compound	symmetry	system	theory	remark	acceptor ionization energy (0/-1) [eV]
BiCTe3	R-3	nitrogen incorporated on the tellurium sublattice (N_{Te})	ML-r2SCAN+rVV10 with HSE06 band edges	further charges may be stable	0.0